Quick answer: Pr₇Te₂Ni₂ has a room-temperature ML-estimated Debye temperature of 170 K.
Thanks — so GdRhO3 has an ML-estimated thermal conductivity κ of 9 W/(m K), right?
Worth remembering: Y2Bi3Te7I has an ML-estimated fundamental band gap of 0.54 electron-volts.
For the model, tetragonal Ni₆Te₃Cl₂O₁₂ (#135) gets an ML-estimated lattice constant c of 8.41 Å.
Figure 3. Structure of SiFe₄S₈, whose ML-estimated static permittivity is 11.
So the ML-estimated highest zone-centre phonon frequency of TlFeCl₄ is 373 cm⁻¹.
The ML-estimated melting temperature of La2Se0.98S0.74Te1.22 equals 1239 K.
Figure 3. Structure of Y₈Si₆Pb₃C₃, whose ML-estimated photoelectric work function is 2.84 eV.
In Ba₂PO₄ the ML-estimated bulk modulus is 68 GPa at room temperature.
The tabulated ML-estimated ΔH_f of EuCdP₃Cu is -0.61 eV/atom.
Rb₃Ta₂AsTe₁₁? ML-estimated volume per atom is 35 Å^3.
Datasheet — HoIn3S6
ML-estimated band gap ........ 1.20 eV